Predictions of a model fitted to DFT for known or invented materials.

Crystal, Space group, Case, Functional, Remark, Result
WZrO₅, C2/m, -, ML-HSE06 hybrid DFT, -, estimated band gap 4.09 eV
amorphous Sb23Si10Ge11Te50Se6, -, -, an ML model of a learned potential, -, density 5.24 g/cm³
PdSrTeO₆, P312, -, ML-HSE06 hybrid DFT, -, electronic permittivity 4.14
Na4Au6Mg2As4S13, I-42m, -, ML-HSE06 hybrid DFT, -, energy of formation -0.57 eV/atom
Ta₃LaO₉, P2₁/m, -, ML-r2SCAN meta-GGA, -, mean lattice thermal conductivity with one isotope of each element at 300 K by the Boltzmann equation in r2SCAN 3.04 W/(m K)
Hf₀.₆₆Al₀.₁₉Zr₀.₁₅O₁.₁₆N₀.₅ glass, -, -, ML-r²SCAN with HSE06's shift, a learned potential made the glass; this method failed a lab check, estimated Tauc gap 3.67 eV
Ge₈As₃₅Se₅₇ glass (at.%), -, -, ML-r2SCAN meta-GGA, a learned potential made the glass, static dielectric constant 10.3
InMgCuTe₃, I4̄2d, calculated at 300 K, ML-r2SCAN meta-GGA, -, isotopically pure lattice thermal conductivity 6.4 W/(m K)